## TaB2(10-12)/K2Se3(110) interface
ML-r²SCAN+rVV10 with HSE06 band edges results
remark: this method failed a lab check
electron Schottky barrier: 0.90 eV

## Fd-3m HfMo2(100) on F-43m BeS(110)
ML-r²SCAN+rVV10 with HSE06 band edges results
remark: this method failed a lab check
electron Schottky barrier: 1.40 eV

## YP(100)/Bi4Te3(10-11) interface, coincidence cell 2
ML-r²SCAN+rVV10 with HSE06 band edges results
remark: this method failed a lab check
electron Schottky barrier: 0.13 eV

## Ti5Al2C3(0001)/MgNb2O6(100) interface
ML-r²SCAN+rVV10 with HSE06 band edges results
remark: this method failed a lab check
electron Schottky barrier: 0.64 eV

## Ag(110)/RbN3(100) interface
ML-r²SCAN+rVV10 with HSE06 band edges results
remark: this method failed a lab check
electron Schottky barrier: 2.42 eV

## NiSb(0001)/Ba2ZnBi2(010) interface
ML-r²SCAN+rVV10 with HSE06 band edges results
remark: this method failed a lab check
electron Schottky barrier: 0.18 eV

## TaN(10-10) [P-62m]/AlInP2(100) [zincblende (110)] interface
ML-r²SCAN+rVV10 with HSE06 band edges results
remark: this method failed a lab check
electron Schottky barrier: 1.02 eV

## Ti2O(0001)/AgScSe2(0001) interface
ML-r²SCAN+rVV10 with HSE06 band edges results
remark: this method failed a lab check
electron Schottky barrier: 0.12 eV

## MnAl(201)/Li2S(111) interface
ML-r²SCAN+rVV10 with HSE06 band edges results
remark: this method failed a lab check
electron Schottky barrier: 1.63 eV

## Ni3Ge(110)/LaInO3(100) interface
ML-r²SCAN+rVV10 with HSE06 band edges results
remark: this method failed a lab check
electron Schottky barrier: 1.57 eV

## ZrIr3(110)/AgCd2GaS4(100) interface, coincidence cell 2
ML-r²SCAN+rVV10 with HSE06 band edges results
remark: this method failed a lab check
electron Schottky barrier: 0.57 eV

## Cu3Au(111)/YNiSb(110) interface
ML-r²SCAN+rVV10 with HSE06 band edges results
remark: this method failed a lab check
electron Schottky barrier: 0.16 eV